Formula  Functional  GB segregation free energy [eV]
nickel in rhodium at 900 K  ML-r²SCAN  -0.21
Se in Co at 400 K  ML-r²SCAN  -0.83
palladium in cobalt at 500 K  ML-r²SCAN  -0.31
zirconium in molybdenum at 700 K  ML-r²SCAN  -0.61
I in Ta at 750 K  ML-r²SCAN  -1.22
Ta in Al at 550 K  ML-r²SCAN  -0.32
technetium in iridium at 850 K  ML-r²SCAN  -0.06
Os in Pd at 850 K  ML-r²SCAN  -0.18
zinc in aluminum at 400 K  ML-r²SCAN  -0.16
calcium in molybdenum at 600 K  ML-r²SCAN  -1.48
nitrogen in platinum at 550 K  ML-r²SCAN  -0.39
zirconium in gold at 500 K  ML-r²SCAN  -0.21
fluorine in titanium at 700 K  ML-r²SCAN  -0.16
Zr in Rh at 750 K  ML-r²SCAN  -0.54
arsenic in copper at 400 K  ML-r²SCAN  -0.64
yttrium in molybdenum at 600 K  ML-r²SCAN  -1.44